Note: every value here is a machine-learned estimate of the named method's result; none was calculated or measured. Some random noise has been added.

For the Li/Si(111) interface with a single Fe interstitial (remark: an idealized interface), the surrogate r2SCAN energy of segregation (dopant at the optimal interface site minus dopant in the semiconductor) is -0.7 eV.
Surrogate r2SCAN | the Al-on-Si substitution at the boundary between Si(001) and a film of amorphous La0.8Si0.2O1.6 (remark: an idealized interface; a learned potential made the glass) | dopant segregation energy (positive if the dopant prefers the semiconductor interior to every interface site) | about -1.2 eV
This section concerns F at an interstitial site at the interface of HfMo2 on SiGe(001) (remark: an idealized interface), whose interface segregation energy (lowest-energy interface site minus semiconductor bulk site) in surrogate r2SCAN is -1.4 eV.
Entry for ScRu (relaxed from COD 1523180) on Si(111) with Mn at an interstitial site at the interface (remark: an idealized interface): surrogate r2SCAN best-site segregation energy (interface minus semiconductor interior) = -2.0 eV.
System: the YGe (CrB type)/Si(001) interface with Se on a host lattice site (remark: an idealized interface); functional: surrogate r2SCAN; segregation energy (negative when the best interface site is more stable than a site inside the semiconductor): about -2.9 eV.
In the case of Ga occupying one Si site at the interface of amorphous ErLaO3 on Si(001) (remark: an idealized interface; a learned potential made the glass), the best-site segregation energy from surrogate r2SCAN is about 0.2 eV.
The table lists the surrogate r2SCAN segregation energy (minimum dopant energy over interface sites minus its energy within the semiconductor) for Ir (fcc) on Si(001) with a substitutional As atom at the interface (remark: an idealized interface) as -0.74 eV.
Surrogate r2SCAN segregation energy (negative when the best interface site is more stable than a site inside the semiconductor) for a single Mn interstitial at the boundary between Si(001) and a film of Er5Si3 (Mn5Si3 type) (remark: an idealized interface): -2.02 eV.
Density functional theory with surrogate r2SCAN puts the interfacial segregation energy for the Hf interstitial at an interface site in the Er5Si3/Ge(001) stack (remark: an idealized interface) at -2.80 eV.
Our surrogate r2SCAN estimate of the bulk-to-interface segregation energy for a single Ge atom replacing Si at the interface of Si(001) with an overlayer of TaAl3 (relaxed from COD 4312726) (remark: an idealized interface) is -0.2 eV.
Q: What is the surrogate r2SCAN segregation energy per dopant atom for an interstitial O atom in the interfacial region of amorphous Ga2O3/Si3Ge(001) (remark: an idealized interface; a learned potential made the glass)? A: -0.6 eV.
Surrogate r2SCAN | Se on a host lattice site at the interface of Yb on Si(110) (remark: an idealized interface) | dopant segregation energy | -2.6 eV
We report the surrogate r2SCAN interfacial segregation energy for the Sc_i defect sitting between the PtGe2 film and the Si(001) surface (remark: an idealized interface) as about -3.2 eV.
